Values estimated by a neural network:

orthorhombic strontium magnesium zinc sulfide Sr7Mg6ZnS14 in Cmmm | ML-HSE06 hybrid DFT | ε_inf: 4.73
cubic lithium tantalum osmium silicide LiTaOsSi in F-43m | ML-r2SCAN meta-GGA | ε_inf: 18.9
POF3 in P1 | ML-HSE06 hybrid DFT | ε_inf: 1.90
tetragonal Ra2MgAl2Si5P8 in I4/mmm | ML-r2SCAN meta-GGA | electronic part of the relative permittivity at the r²SCAN level: 9.1
monoclinic aluminum barium oxide Al4BaO9 in P2/c | ML-r2SCAN meta-GGA | electronic part of the relative permittivity at the r²SCAN level: 2.95
monoclinic silver palladium fluoride Ag2PdF8 in C2/m | ML-HSE06 hybrid DFT | ε_inf: 3.62
hexagonal cesium cadmium telluride Cs6CdTe4 in P63mc | ML-r2SCAN and r2SCAN+rVV10 | ε_inf: 4.08
tetragonal copper titanium selenide Cu4TiSe4 in I-42m | ML-r2SCAN meta-GGA | ε_inf: 9.6
rhombohedral Pb7Ni2Mn3V2O20 in R-3m | ML-HSE06 hybrid DFT | ε_inf: 6.32
orthorhombic Mn2O(VO4) in Imm2 | ML-HSE06 hybrid DFT | ε_inf: 5.09
tetragonal Ra3Ca2Se5S10 in P-421m | ML-HSE06 hybrid DFT | ε_inf: 5.62
monoclinic GeP4 in C2/c | ML-r2SCAN meta-GGA | ε_inf: 11.1